Estimates only: a machine-learned model predicted what each named method would give, and no value below is a calculation or measurement. Some random noise has been added.

ML-predicted HSE06 binding energy (cost of moving the two defects far apart, all species neutral) for a pair of adjacent defects in SiGe, ordered as zinc blende (the real alloy is random) comprising substitutional P on the Ge site and Be occupying one Ge site: about 1.1 eV.
Estimated pair binding strength (energy by which the neutral pair lies below its separate neutral constituents) for the Ti_Ge substitutional defect directly beside substitutional Te on the Ge site in germanium (ML-predicted HSE06): 1.7 eV.
The ML-predicted HSE06 prediction for the pair binding energy (neutral charge states, negative if unbound) of substitutional Re on the Si site in the first coordination shell of In on the Ge sublattice in SiGe (F-43m) is 0.4 eV.
ML-predicted HSE06 pairwise binding energy for one O atom in an interstitial position in the first coordination shell of the Pt-on-Si substitution in silicon (remark: all defects neutral): 0.4 eV.
For the incremental binding energy (separate cluster and interstitial minus the combined complex, all neutral) of the complex formed when a single Cl interstitial joins the vacancy-dopant cluster Bi3V in silicon, ML-predicted HSE06 yields 1.6 eV.
ML-predicted HSE06 neutral-pair binding energy for the Al_i defect paired with interstitial Nb at nearest-neighbour distance in germanium: 1.07 eV.
For the total binding energy (energy released on assembling the neutral cluster from isolated neutral defects) of a dopant-vacancy complex of composition PMgV in Si, ML-predicted HSE06 yields 4.2 eV.
For the neutral binding energy (referenced to the two isolated neutral defects, positive if pairing is favoured) for Ba at a site normally held by Ge in the first coordination shell of one F atom in an interstitial position in SiGe, ordered as zinc blende (the real alloy is random), the ML-predicted HSE06 value is 1.9 eV.
Question: For a defect pair in SiGe, ordered as zinc blende (the real alloy is random) with Ag on the Ge sublattice next to one Ni atom in place of a host Si atom, what is the pairing energy (isolated neutral defects minus neutral pair, positive if bound) in ML-predicted HSE06? Answer: about 0.4 eV.
Evaluating the defect-pair binding energy (all species neutral, positive for attraction) for substitutional vanadium with the Cl interstitial as its nearest neighbour in silicon with ML-predicted HSE06 gives about 2.0 eV.
The pair binding strength (energy by which the neutral pair lies below its separate neutral constituents) that ML-predicted HSE06 assigns to a pair of adjacent defects in SiGe comprising the Sc-on-Si substitution and the N_Si substitutional defect is 1.4 eV.
The ML-predicted HSE06 number for the incremental interstitial binding energy of an interstitial Mo atom trapped by the Sb4V cluster in Ge (Fd-3m) (remark: all defects neutral) is about 1.7 eV.
The neutral binding energy (referenced to the two isolated neutral defects, positive if pairing is favoured) obtained with ML-predicted HSE06 for vanadium at an interstitial site and interstitial Li in adjacent positions in the germanium lattice is 0.92 eV.
The value we adopt for the ML-predicted HSE06 binding energy of a defect pair in germanium with a substitutional Br atom next to substitutional Nb (remark: all defects neutral) is 1.88 eV.
Turning to the F-on-Si substitution paired with a single Zr interstitial at nearest-neighbour distance in Si, the ML-predicted HSE06 association energy (energy released on pairing, with all species neutral) amounts to about 3.1 eV.
